Machine-learned estimates follow: all values approximate what the named method would give, and none is a calculation or measurement. Some random noise has been added.

The relaxed separation work obtained with ML-predicted r2SCAN for the interface between Mo(110) and rock salt-type CaO(110) containing S at a dose of 1.4e15 cm^-2 (remark: not checked against measurements) is 0.7 J/m2.
Method: ML-predicted r2SCAN; property: work of separation (relaxed separated slabs minus the joined interface, per unit area, with the impurity on its preferred side); structure: Mg(0001)/MgO(001) (rock salt structure) with 8.3 atoms/nm² of Cl between film and substrate (remark: not checked against measurements); value: 0.22 J/m².
ML-predicted r2SCAN+rVV10 interfacial work of separation for Au(001) deposited over O at a dose of 5.0e14 cm^-2 on rhombohedral trifluoride-type AlF3(01-12) (remark: this method failed a lab check: a work of adhesion's change between two substrates): about 1.2 J/m2.
We report the ML-predicted r2SCAN relaxed separation work for the AgMg(110)/ScB2(10-11) (aluminium diboride structure) boundary decorated with a sheet density of 3.6e14 C atoms per cm² (remark: not checked against measurements) as about 1.89 J/m².
For rutile-type RuO2(110) coated with Cu(111), with 11.5 Cl atoms per square nanometre at the boundary (remark: this method has passed no lab check, and failed one on pairs that react), ML-predicted r2SCAN+rVV10 gives the relaxed interfacial work of separation as 0.76 J/m2.
The ML-predicted r2SCAN+rVV10 number for the work of separation of the Sn(100)-on-rutile-type SnO2(101) interface carrying 0.92 ML of S (remark: this method failed a lab check: a work of adhesion's change between two substrates) is 0.9 J/m².
